1. monoclinic Zr5Ti2Se7 (#10): ML-r2SCAN meta-GGA vibrational contribution to the free energy at 298 K -19 meV per atom